1. In0.4375Al0.5625As0.625P0.375/AlSb0.375As0.625, coherently strained to (110)-oriented GaAs: ML-HSE06 with spin–orbit coupling predicted first layer's gap 1.7 eV
2. Ga0.6875Al0.3125As/In0.0625Al0.1875Ga0.75As0.375P0.625, coherently strained to (001)-oriented GaAs: ML-HSE06 with spin–orbit coupling predicted first layer's gap 1.7 eV
3. In0.25Ga0.75As0.6875P0.3125/Al0.75In0.25As, coherently strained to (110)-oriented GaAs: ML-HSE06 with spin–orbit coupling predicted first layer's gap 1.3 eV
4. Ga0.25In0.75As/Al0.9375In0.0625As, coherently strained to (001)-oriented GaAs: ML-HSE06 with spin–orbit coupling predicted first layer's gap 0.48 eV
5. Al0.875Ga0.125As0.6875P0.3125/GaAs0.8125Sb0.1875 on GaAs(001): ML-HSE06 with spin–orbit coupling predicted first layer's gap 1.9 eV
6. CdS0.625Te0.375/CdS0.5625Te0.4375 on GaSb(001): ML-HSE06 with spin–orbit coupling predicted first layer's gap 1.3 eV
7. Al0.5625Ga0.4375As0.5Sb0.5/Zn0.3125Mg0.6875S0.0625Se0.9375 on InP(001): ML-HSE06 with spin–orbit coupling predicted first layer's gap 1.5 eV
8. In0.5Al0.125Ga0.375As/In0.125Al0.5Ga0.375Sb, coherently strained to (001)-oriented In0.375Al0.625As: ML-HSE06 with spin–orbit coupling predicted first layer's gap 0.9 eV
9. Si/Ge0.59375Si0.40625, coherently strained to (001)-oriented Si0.5Ge0.5: ML-HSE06 with spin–orbit coupling predicted first layer's gap 0.8 eV
10. GaSb0.1875As0.8125/Ge0.25Si0.75, coherently strained to (001)-oriented In0.5Al0.5As: ML-HSE06 with spin–orbit coupling predicted first layer's gap 0.6 eV
11. CdTe0.3125Se0.6875/InSb0.0625As0.9375, coherently strained to (001)-oriented CdTe: ML-HSE06 with spin–orbit coupling predicted first layer's gap 0.9 eV
12. In0.9375Al0.0625As0.9375Sb0.0625/In0.4375Al0.4375Ga0.125As0.375P0.125Sb0.5, coherently strained to (110)-oriented ZnTe: ML-HSE06 with spin–orbit coupling predicted first layer's gap 0.31 eV